Estimated by a model fitted to DFT

Calculations on diffusion of interstitial Pt in tetragonal zirconia (net charge 0) with ML-predicted DFT-r2SCAN yield a migration barrier of 1.52 eV.
Calculations on diffusion of interstitial Ni in gallium antimonide (singly positive) with estimated DFT-r2SCAN yield a migration barrier of 0.22 eV.
Calculations on diffusion of interstitial Zr in silicon (doubly positive) with ML-estimated DFT-r2SCAN yield a migration barrier of 1.85 eV.
With ML-estimated DFT-r2SCAN, we obtain for diffusion of interstitial Co in zinc oxide (triply positive) a migration barrier of 1.31 eV.
Calculations on diffusion of interstitial Fe in rhombohedral lanthanum aluminate (triply positive) with surrogate DFT-HSE06 yield a migration barrier of 2.1 eV.
Calculations on Te migration by the vacancy mechanism in HfO2 (P21/c) (monoclinic, on O's site, paired with a vacancy of O, charge 0) with surrogate DFT-HSE06 yield a migration barrier of 3.51 eV.
With estimated DFT-r2SCAN, we obtain for diffusion of interstitial Ta in zircon-type hafnium silicate (triply positive) a migration barrier of 0.61 eV.
Calculations on diffusion of Ti-site O via Ti vacancies in titanium nitride with estimated DFT-r2SCAN yield a migration barrier of 4.33 eV.
Calculations on Ti migration by the interstitial mechanism in SiC (F-43m) (3C, charge +2) with ML-estimated DFT-r2SCAN yield a migration barrier of 2.68 eV.
Calculations on diffusion of interstitial Ni in rhombohedral lithium tantalate (triply positive) with ML-DFT-r2SCAN yield a migration barrier of 2.07 eV.
With ML-predicted DFT-r2SCAN, we obtain for He migration by the interstitial mechanism in Nb (Im-3m) (bcc) a migration barrier of 0.13 eV.
Calculations on diffusion of interstitial Te in θ-alumina (doubly positive) with ML-DFT-r2SCAN yield a migration barrier of 0.83 eV.
With ML-estimated DFT-r2SCAN, we obtain for diffusion of interstitial Zr in bulk 2H-tungsten disulfide (doubly positive) a migration barrier of 1.56 eV.
With ML-DFT-HSE06, we obtain for Sb migration by the interstitial mechanism in GeO2 (P42/mnm) (rutile, charge +5) a migration barrier of 2.1 eV.
Calculations on diffusion of interstitial F in anatase titanium dioxide (singly negative) with ML-DFT-HSE06 yield a migration barrier of 0.57 eV.
Calculations on diffusion of Mg-site Fe via Mg vacancies in magnesium oxide (doubly negative) with ML-estimated DFT-HSE06 yield a migration barrier of 1.96 eV.
With ML-estimated DFT-r2SCAN, we obtain for diffusion of interstitial C in aluminum nitride (net charge 0) a migration barrier of 1.84 eV.
Calculations on diffusion of interstitial Ga in rutile tin dioxide (singly positive) with estimated DFT-r2SCAN yield a migration barrier of 0.61 eV.
Calculations on diffusion of interstitial Br in gallium arsenide (triply positive) with surrogate DFT-HSE06 yield a migration barrier of 1.66 eV.
Calculations on diffusion of interstitial Au in zinc telluride (singly positive) with ML-predicted DFT-HSE06 yield a migration barrier of 0.38 eV.
With estimated DFT-r2SCAN, we obtain for diffusion of interstitial Ga in zircon-type ZrSiO₄ (singly positive) a migration barrier of 0.18 eV.
Calculations on diffusion of B-site Cu via B vacancies in zincblende boron arsenide (singly positive) with estimated DFT-r2SCAN yield a migration barrier of 2.99 eV.
With ML-predicted DFT-r2SCAN, we obtain for diffusion of Y-site Cd via Y vacancies in rhombohedral yttrium oxyfluoride (net charge -4) a migration barrier of 2.74 eV.
Calculations on diffusion of C-site vanadium via C vacancies in rocksalt tantalum carbide with ML-predicted DFT-r2SCAN yield a migration barrier of 4.09 eV.